Rough figures, taken from calculations and perturbed at random

| Compound | System | Method | Binding energy (positive if they attract) (Sc_Hf(-1) + v_O(-1) → Sc_Hf–v_O(-2)) [eV] |
|---|---|---|---|
| baddeleyite-type HfO2 | scandium on the hafnium site neighboring an oxygen vacancy | approximate HSE | -0.05 |